| Crystal | Space group | Theory | Vibrational free energy (200 K) [meV/atom] |
|---|---|---|---|
| AgNiFeSnO5 | Cmc21 | ML-r2SCAN+U | 47.1 |
| Sr5Ni | Cmmm | ML-DFT-r2SCAN | -32.5 |
| Hf2Ge3Si | Pmma | ML-DFT-r2SCAN | 12.1 |
| Mg2Al17 | R-3m | ML-DFT-r2SCAN | 21.1 |
| HfRhIrAl | F-43m | ML-DFT-r2SCAN | 6.5 |
| cadmium selenide | C2221 | ML-r2SCAN+rVV10 | -16.3 |
| Zr2RuPtGe2 | I-42d | ML-DFT-r2SCAN | 10.9 |
| Ca6Te3H2C2N3 | R-3c | ML-r2SCAN+rVV10 | 59.9 |
| BeCd2ZnTe4 | Pnma | ML-r2SCAN+rVV10 | -7.5 |
| MnThS3 | Cmcm | ML-DFT-r2SCAN | 11.5 |
| Na2Cd3Ti3O10 | C2/c | ML-DFT-r2SCAN | 46.4 |
| Hf2Pd2InSb | I-42d | ML-DFT-r2SCAN | -0.9 |
| Sr2LaV3O9 | C2/m | ML-r2SCAN+U | 49.0 |
| Eu6Si3I4Br2O9 | P-1 | ML-DFT-r2SCAN | 25.6 |
| MnNb3Cr4S16 | C2/m | ML-r2SCAN+rVV10 | 29.6 |
| Tb3ONS2 | C2/m | ML-DFT-r2SCAN | 29.6 |